{"compound": "P-31m SrSb2O6(10-11) on P4/nmm ThOTe(001)", "method": "ML-r²SCAN+rVV10", "remark": "this method failed a lab check", "work of separation [J/m^2]": 0.45}
{"compound": "Fmmm Cs2P3(111) on F-43m InP(111)B, fit 2", "method": "ML-r²SCAN+rVV10", "remark": "this method failed a lab check", "work of separation [J/m^2]": 0.59}
{"compound": "NaAc5Ir2PdS12", "space_group": "P21/c", "system": "(001) surface, from the bulk band edges", "method": "ML-HSE06", "ionization energy [eV]": 4.91}
{"compound": "tetragonal Rh3GaAl2", "space_group": "P4/mmm", "method": "ML-r²SCAN, quasi-harmonic to first order", "α_V/3 at 300 K (r2SCAN) [ppm/°C]": 9.1}
{"compound": "triclinic Mg10Sn5As6Pd2", "space_group": "P1", "system": "diffusion of interstitial arsenic, path: the easiest", "method": "ML-r²SCAN on a learned potential's paths", "E_m [eV]": 0.65}
{"compound": "rhombohedral Cs33Ti9O34", "space_group": "R3", "method": "ML-r²SCAN+U", "electron effective mass [mₑ]": 1.17}
{"compound": "amorphous SiO2/HfO2 with a dipole layer of Sm oxide", "method": "ML-r2SCAN", "remark": "a learned potential made the glass; this method failed a lab check; the HfO2 is largely crystalline", "V_t shift [V]": -0.492}
{"compound": "amorphous (Al2O3)0.408(MgO)0.296(SiO2)0.169(TiO2)0.127", "method": "ML-r2SCAN", "remark": "a learned potential made the glass", "estimated E_g (with band tails) [eV]": 3.34}
{"compound": "AgMo2SbO8", "space_group": "I-4", "system": "In on Sb's site", "method": "ML-DD-RSH-CAM", "remark": "further charges may be stable", "acceptor ionization energy (0/-1) [eV]": 2.42}
{"compound": "P42/mnm GeO2(100) on R-3m RbLaSe2(10-14)", "method": "ML-r²SCAN+rVV10 with HSE06 band edges", "valence band discontinuity ΔE_v (positive if higher in the film) [eV]": -2.72}
{"compound": "triclinic RbLiS2O7", "space_group": "P-1", "method": "ML-DD-r²SCANH with spin-orbit coupling", "estimated electronic band gap [eV]": 10.72}
{"compound": "tetragonal Mo2B(211) on top of cubic NdSe(100)", "method": "ML-r²SCAN+rVV10", "remark": "this method failed a lab check", "work of separation [J/m^2]": 2.11}
{"compound": "In0.5Al0.125Ga0.375As/AlAs0.5625Sb0.4375 on In0.375Ga0.625As(001)", "method": "ML-HSE06+SOC", "remark": "this method failed a lab check", "conduction band discontinuity ΔE_c (positive if higher in the second layer) [eV]": 0.65}
{"compound": "Pnma GeSe(100) on F-43m GaSb(111)A", "method": "ML-r²SCAN+rVV10", "remark": "this method failed a lab check", "work of separation [J/m^2]": 0.51}
{"compound": "orthorhombic Ca2GaVO6", "space_group": "Pmmm", "system": "calcium vacancy defect (Va_Ca)", "method": "ML-HSE06", "remark": "further charges may be stable", "(+1/0) donor level above the valence band [eV]": 1.04}
{"compound": "trigonal Nb2NSe2", "space_group": "P-3m1", "method": "ML-r2SCAN", "intrinsic resistivity at 300 K [μΩ-cm]": 90}